# Surrogate-model predictions for known or invented materials (not calculations)

At the ML-r2SCAN meta-GGA level, As₂AuCuN₂ [P6̄m2, hexagonal] shows a mean interband ε″ (800–2500 nm) of 10.
According to ML-r2SCAN meta-GGA, calcium tin oxide (Ca₃SnO₂) [P6₃/mmc, hexagonal] has a mean interband ε″ (800–2500 nm) of 5.
At the ML-r2SCAN meta-GGA level, Sc₅NiAu₄ intermetallic [P4/mmm, tetragonal] shows a mean interband ε″ (800–2500 nm) of 15.
According to ML-r2SCAN meta-GGA, BaPtAuBi2 [P4/nmm] has a mean interband ε″ (800–2500 nm) of 29.
According to ML-r2SCAN meta-GGA, Y₅LiZn₂ intermetallic [Pbam, orthorhombic] has a mean interband ε″ (800–2500 nm) of 36.
According to ML-r2SCAN meta-GGA, HfPd₂Bi intermetallic [P4/mmm, tetragonal] has a mean interband ε″ (800–2500 nm) of 22.
At the ML-r2SCAN meta-GGA level, Y5AgAu2 [Pbam] shows a mean interband ε″ (800–2500 nm) of 36.
According to ML-r2SCAN meta-GGA, strontium gallium niobium oxide (Sr₄GaNb₃O₁₂) [Im3̄m, cubic] has a mean interband ε″ (800–2500 nm) of 3.
According to ML-r2SCAN meta-GGA, Ta₂CuIn₃ intermetallic [P6₃/mmc, hexagonal] has a mean interband ε″ (800–2500 nm) of 34.
According to ML-r2SCAN meta-GGA, ScPo [Fm-3m] has a mean interband ε″ (800–2500 nm) of 8.
According to ML-r2SCAN meta-GGA, barium silver germanide (BaAgGe) [Pmmm, orthorhombic] has a mean interband ε″ (800–2500 nm) of 15.
According to ML-r2SCAN meta-GGA, titanium hafnium telluride (Ti₃HfTe) [Cmcm, orthorhombic] has a mean interband ε″ (800–2500 nm) of 41.
At the ML-r2SCAN meta-GGA level, lanthanum cobalt bismuth carbide (La₂CoBiC) [P4/mmm, tetragonal] shows a mean interband ε″ (800–2500 nm) of 19.
According to ML-r2SCAN meta-GGA, Mg₄AuAl intermetallic [Cmmm, orthorhombic] has a mean interband ε″ (800–2500 nm) of 51.
According to ML-r2SCAN meta-GGA, Hf3Pd12Zr [P4/mmm] has a mean interband ε″ (800–2500 nm) of 9.
According to ML-r2SCAN meta-GGA, Ca₂GeIr₁₀Si₈Y₂ [Ima2, orthorhombic] has a mean interband ε″ (800–2500 nm) of 24.